Estimated by a model fitted to DFT

Formula & Space group & System & Method & Remark & Result \\
\hline
h-BN & P63/mmc & Al on B's site next to O on N's site & ML-predicted HSE & shallow levels aren't counted & E(+1/0) - E$_{VBM}$ 3.58 eV \\
α-alumina & R-3c & Cu$_{i}$-Cl$_{O}$ associate & ML-estimated HSE & shallow levels aren't counted & E(+2/0) - E$_{VBM}$ 6.59 eV \\
4H-silicon carbide & P6$_{3}$mc & Ti$_{Si}$-Pt$_{Si}$ associate & ML-predicted HSE & - & binding energy of the complex (positive means attraction) for neutral pair from neutral constituents 0.19 eV \\
silicon (Si) & - & O$_{i}$-Fe$_{i}$ associate & surrogate HSE & shallow levels aren't counted & E(+1/0) - E$_{VBM}$ 0.75 eV \\
aluminum nitride (AlN) & - & Si$_{N}$-Hf$_{Al}$ associate & ML-estimated HSE & - & binding energy of the complex (positive means attraction) for Hf$_{Al}^{+1}$ + Si$_{N}^{0}$ -> (Hf$_{Al}$-Si$_{N}$)$^{+1}$ 0.38 eV \\
zinc oxide (ZnO) & - & Re$_{Zn}$-Li$_{Zn}$ associate & ML-HSE & shallow levels aren't counted & E$_{CBM}$ - E(+2/+1) 0.92 eV \\
gallium nitride (GaN) & - & Sn$_{Ga}$-P$_{Ga}$ associate & ML-estimated HSE & - & binding energy of the complex (positive means attraction) for P$_{Ga}^{0}$ + Sn$_{Ga}^{+1}$ -> (P$_{Ga}$-Sn$_{Ga}$)$^{+1}$ 0.45 eV \\
gallium arsenide (GaAs) & - & W$_{Ga}$-N$_{As}$ associate & surrogate HSE & - & binding energy of the complex (positive means attraction) for N$_{As}^{0}$ + W$_{Ga}^{-1}$ -> (N$_{As}$-W$_{Ga}$)$^{-1}$ 0.64 eV \\
cubic carbon (C) & Fd-3m & Cu$_{i}$-N$_{C}$ associate & ML-HSE & - & binding energy of the complex (positive means attraction) for N$_{C}^{0}$ + Cu$_{i}^{+1}$ -> (N$_{C}$-Cu$_{i}$)$^{+1}$ 1.45 eV \\
quartz (silica) & P3$_{2}$21 & Zr$_{Si}$-Cd$_{Si}$ associate & ML-HSE & shallow levels aren't counted & E(-1/-2) - E$_{VBM}$ 3.2 eV \\
baddeleyite (zirconia) & - & N$_{O}$-Ag$_{Zr}$ associate & estimated HSE & shallow levels aren't counted & E(+4/+3) - E$_{VBM}$ 0.88 eV \\
rhombohedral perovskite lanthanum aluminate & - & Li$_{i}$-Li$_{Al}$ associate & estimated HSE & - & binding energy of the complex (positive means attraction) for neutral pair from neutral constituents 5.11 eV \\
2H-tungsten diselenide & - & La$_{W}$-C$_{Se}$ associate & ML-predicted HSE & shallow levels aren't counted & E(0/-1) - E$_{VBM}$ 0.59 eV \\
orthorhombic disilicon dinitride oxide (Si$_{2}$N$_{2}$O) & Cmc2$_{1}$ & H$_{i}$-Zn$_{Si}$ associate & surrogate HSE & - & binding energy of the complex (positive means attraction) for neutral pair from neutral constituents 5.1 eV \\
2H-molybdenum disulfide & - & Ta$_{Mo}$-Lu$_{Mo}$ associate & ML-estimated HSE & - & binding energy of the complex (positive means attraction) for Lu$_{Mo}^{-1}$ + Ta$_{Mo}^{-1}$ -> (Lu$_{Mo}$-Ta$_{Mo}$)$^{-2}$ -0.55 eV \\
diamond-cubic Ge & Fd-3m & Pt on Ge's site next to Si on Ge's site & ML-HSE & - & binding energy of the complex (positive means attraction) for Pt$_{Ge}^{0}$ + Si$_{Ge}^{0}$ -> (Pt$_{Ge}$-Si$_{Ge}$)$^{0}$ 0.05 eV \\
zinc-blende CdTe & F-43m & interstitial Cu next to interstitial Cu & surrogate HSE & shallow levels aren't counted & E$_{CBM}$ - E(+2/0) 0.06 eV \\
zircon-type hafnium silicate & - & Mn$_{i}$-Si$_{Hf}$ associate & surrogate HSE & - & binding energy of the complex (positive means attraction) for Si$_{Hf}^{0}$ + Mn$_{i}^{+3}$ -> (Si$_{Hf}$-Mn$_{i}$)$^{+3}$ 1.97 eV \\
wurtzite beryllium oxide & P6$_{3}$mc & Co$_{i}$-La$_{Be}$ associate & surrogate HSE & - & binding energy of the complex (positive means attraction) for La$_{Be}^{+1}$ + Co$_{i}^{+3}$ -> (La$_{Be}$-Co$_{i}$)$^{+4}$ -1.62 eV \\
monoclinic HfO2 & P21/c & K on Hf's site next to Ta on Hf's site & ML-predicted HSE & - & binding energy of the complex (positive means attraction) for neutral pair from neutral constituents 3.95 eV \\
indium gallium zinc oxide & P2/m & complex of an oxygen vacancy and boron replacing zinc, alloy in an ordered configuration & ML-HSE & - & binding energy of the complex (positive means attraction) for B$_{Zn}^{+1}$ + V$_{O}^{+2}$ -> (B$_{Zn}$-V$_{O}$)$^{+3}$ 0.16 eV \\
A-lanthanum oxide & - & Ni$_{i}$-F$_{O}$ associate & ML-predicted HSE & - & binding energy of the complex (positive means attraction) for F$_{O}^{0}$ + Ni$_{i}^{-1}$ -> (F$_{O}$-Ni$_{i}$)$^{-1}$ 0.64 eV \\
CuAu-type InGaAs$_{2}$ & - & Na$_{i}$-P$_{Ga}$ associate, alloy with ordered site occupancy & estimated HSE & - & binding energy of the complex (positive means attraction) for P$_{Ga}^{+2}$ + Na$_{i}^{+1}$ -> (P$_{Ga}$-Na$_{i}$)$^{+3}$ -0.66 eV \\
gallium phosphide (GaP) & - & S$_{P}$-Ge$_{Ga}$ associate & ML-HSE & - & binding energy of the complex (positive means attraction) for Ge$_{Ga}^{+1}$ + S$_{P}^{+1}$ -> (Ge$_{Ga}$-S$_{P}$)$^{+2}$ -0.63 eV \\
tetragonal strontium titanate (SrTiO$_{3}$) & I4/mcm & Nb diffusing interstitially, tetragonal, charge state +3 & estimated r²SCAN & - & migration barrier 2.09 eV \\
cubic calcium fluoride (CaF$_{2}$) & Fm-3m & Li$_{Ca}$-Br$_{F}$ associate & estimated HSE & shallow levels aren't counted & E(+2/+1) - E$_{VBM}$ 1.23 eV \\
magnesium oxide (MgO) & - & Na$_{Mg}$-Mn$_{Mg}$ associate & estimated HSE & - & binding energy of the complex (positive means attraction) for neutral pair from neutral constituents 2.62 eV \\
cubic Y2O3 & Ia-3 & B on Y's site next to Si on Y's site & ML-estimated HSE & - & binding energy of the complex (positive means attraction) for B$_{Y}^{+1}$ + Si$_{Y}^{+1}$ -> (B$_{Y}$-Si$_{Y}$)$^{+2}$ 0.99 eV \\
indium phosphide (InP) & - & Cr diffusing interstitially, charge state +2 & ML-estimated r²SCAN & - & migration barrier 0.96 eV \\
SnO & P4/nmm & Be migration by the interstitial mechanism, tetragonal, charge +2 & ML-predicted r²SCAN & - & migration barrier 0.72 eV \\
monoclinic HZO (HfZrO$_{4}$) & Pc & Zn$_{Zr}$-Al$_{Zr}$ associate, alloy with ordered site occupancy & estimated HSE & - & binding energy of the complex (positive means attraction) for Al$_{Zr}^{-1}$ + Zn$_{Zr}^{-4}$ -> (Al$_{Zr}$-Zn$_{Zr}$)$^{-5}$ -0.01 eV \\
zinc-blende ZnS & - & Zn$_{S}$-Br$_{S}$ associate & ML-HSE & - & binding energy of the complex (positive means attraction) for E$_{F}$ at the CBM 0.55 eV \\